# Machine-learning estimates for possibly hypothetical materials (not first-principles results)

When monoclinic Rb2SrCeS4 (P2/m) is calculated with ML-DFT (r2SCAN), the mh* is 1.52 m₀. When hexagonal KAlGeO4 (P63) is calculated with ML-DFT (r2SCAN), the mh* is 4.9 m₀. When Pm2LuXe3F27 (Fmm2) is calculated with ML-r2SCAN+rVV10, the mh* is 12.5 m₀. We ran ML-HSE06+SOC on Sb2GeSe4 (Cmce) and found that its mh* is 0.194 m₀. When monoclinic C6K4BrNO2Pb (C2/c) is calculated with ML-r2SCAN+rVV10, the mh* is 3.4 m₀. We ran ML-r2SCAN+rVV10 on monoclinic Cs2KBiCl6 (C2/c) and found that its mh* is 5.3 m₀. We ran ML-r2SCAN+rVV10 on tetragonal SrMgS2 (P4/nmm) and found that its mh* is 0.96 m₀. When orthorhombic SrMg2Se3 (Immm) is calculated with ML-r2SCAN+rVV10, the mh* is 0.68 m₀.